Task: estimate the ML-r2SCAN+U result for NiTi2O5 (P4/mmm, #123).
Answer: electronic permittivity 5.67

Task: estimate the ML-r2SCAN result for NaCuZrSe3 (Cmcm, #63) (T/K = 300).
Answer: isotopically pure lattice thermal conductivity 1.46 W/(m K)

Task: estimate the ML model of the study of a defect (r2SCAN, against HSE06's band edges, with one trapped carrier's self-interaction removed) result for a H interstitial defect in MgHf3Mo3O13 (P63, #173) (remark: further charges may be stable).
Answer: defect's formation energy in mid-gap, under the growth that favours it 0.48 eV

Q: What does ML-r2SCAN give for the Bi impurity in Pt at T = 700 K?
A: The free energy of segregation to grain boundaries is -0.69 eV.

Q: What does ML-r2SCAN+U give for Ba7BiCu4Ir4Zr24 (Pc)?
A: The bulk modulus is 53 GPa.

Task: estimate the ML-r2SCAN result for Be2ZnSi2O7 (P-421m, #113) (remark: without LO-TO splitting).
Answer: top optical phonon 1090 cm⁻¹

Task: estimate the ML-r2SCAN+rVV10 result for amorphous Sn20Al18Te35Se27 (remark: a learned potential made the glass).
Answer: density 5.08 g/cm³

Task: estimate the ML-r2SCAN+rVV10 result for tetragonal HfH2(101) on orthorhombic As2O5(100) (remark: this method failed a lab check).
Answer: work of separation 4.51 J/m²

Q: What does ML-r2SCAN+U+rVV10 give for ScAl2MoO6 (P-3m1)?
A: The mean electron mass is 2.61 electron masses.

Task: estimate the ML-r2SCAN result for the amorphous HfO2/MgMo interface, with 4.5 interfacial O atoms per nm² (remark: a learned potential made the glass; this method failed a lab check).
Answer: effective work function 3.50 eV

Q: What does ML-r2SCAN+rVV10 give for Mg2PoCl2(0001) surface (R-3m, #166)?
A: The ionization potential is 4.90 eV.

Task: estimate the ML-HSE06+SOC result for GaAs/Si0.25Ge0.75 on GaAs(110) (remark: this method failed a lab check).
Answer: electron barrier from the first layer into the second -0.03 eV

Q: What does ML-r2SCAN+rVV10 give for the interface between W(110) and CaTiO3(100) (orthorhombic perovskite type) (remark: this method failed a lab check)?
A: The work of separation is 1.98 J/m².

Task: estimate the ML-r2SCAN+rVV10 result for monolayer InSe on Ni(110).
Answer: unrelaxed work of separation 1.69 J/m²

Task: estimate the ML-r2SCAN+rVV10 result for monolayer α-In2Se3 (tetrahedral In down) on Mg(10-10).
Answer: unrelaxed work of separation 1.10 J/m²

Q: What does ML-r2SCAN give for CuNbO4 (P2/c, #13)?
A: The energy of formation is -1.86 eV per atom.

Q: What does ML-r2SCAN+rVV10 with HSE06 band edges give for the tetragonal CuInS2(110)/rhombohedral NdAlO3(10-14) interface (remark: 4f levels left out)?
A: The valence offset (film less substrate) is 2.81 eV.

Task: estimate the ML-r2SCAN+U and HSE06 result for Zn2Fe3RhS8 (R-3m, #166).
Answer: electronic permittivity 9.9

Task: estimate the ML-r2SCAN result for La5HgP4S2 (P-4m2, #115).
Answer: plasma frequency 2.54 eV

Task: estimate the ML-r2SCAN+D3 result for amorphous Si37Ga9Te54 (remark: a learned potential made the glass).
Answer: estimated gap without tail states 1.35 eV

Q: What does ML-HSE06 give for K2N2O5 (Cmce, #64)?
A: The estimated band gap is 4.28 eV.

Task: estimate the ML-r2SCAN result for YAl4C3N(2 0 -1) surface (C2/m, #12) (from the bulk band edges).
Answer: ionization potential 3.75 eV

Q: What does ML-r2SCAN+rVV10 give for Nb2O5-HfO2-La2O3-TiO2 glass (33.1 mol% Nb2O5, 17.3 mol% La2O3 and 10.5 mol% TiO2, balance HfO2) (remark: a learned potential made the glass)?
A: The density is 6.09 g/cm³.

Q: What does ML-r2SCAN give for CuYSe (Pnma)?
A: The electronic permittivity by r2SCAN is 14.9.

Q: What does ML-r2SCAN give for amorphous Se88Ti7Mg5 oxide (remark: a learned potential made the glass)?
A: The formation energy is -1.57 eV/atom.

Q: What does ML-r2SCAN+rVV10 with HSE06 band edges give for the cubic CaTe(100)/tetragonal Zn3P2(001) interface?
A: The valence offset (film less substrate) is -1.19 eV.

Task: estimate the ML-r2SCAN result for Mn2Pt5Al (Cmmm, #65).
Answer: plasma frequency 3.94 eV

Q: What does ML-r2SCAN give for V3HfBe3B2 (P-62m, #189)?
A: The resistivity at 300 K is 48 μΩ cm.

Task: estimate the ML-HSE06 result for Na2SiAg2OsF12 (Pna21, #33).
Answer: electronic permittivity 2.22

Q: What does ML-HSE06+SOC give for the interface of InAs with In0.5Al0.5As0.5Sb0.5 on a (001) GaSb substrate (remark: this method failed a lab check)?
A: The electron barrier from the first layer into the second is 0.89 eV.

Q: What does ML-r2SCAN give for Ga5Ce6N10 (Pnnm, #58)?
A: The estimated band gap is 0.00 eV.

Q: What does ML-r2SCAN+rVV10 give for Te60Sb36Ge4 glass (remark: a learned potential made the glass)?
A: The Young's modulus is 20.6 GPa.